{"compound": "CsRbSmYS4", "space_group": "Pmma", "system": "at 300 K", "method": "ML-r2SCAN", "isotopically pure lattice thermal conductivity [W/(m·K)]": 2.6}
{"compound": "K8FeH12Pt", "space_group": "C2/c", "system": "at 300 K", "method": "ML-r2SCAN", "isotopically pure lattice thermal conductivity [W/(m·K)]": 1.4}